Estimated by a model fitted to DFT

compound	space group	system	functional	result
SnO	-	interstitial Te atoms carrying total charge +2, tetragonal	ML-HSE06	migration enthalpy 0.93 eV
Si	Fd-3m	vacancy-mediated N diffusion, diamond-cubic, on Si's site, paired with a vacancy of Si, charge +1	ML-predicted r2SCAN	hopping barrier for long-range diffusion 2.77 eV
Al2O3	R-3c	vacancy-mediated Mn_Al (V_Al partner) [-1], corundum	estimated r2SCAN	migration enthalpy 2.89 eV
WSe2	P63/mmc	Cr_int in the 0 charge state, bulk 2H	ML-r2SCAN	hopping barrier for long-range diffusion 1.13 eV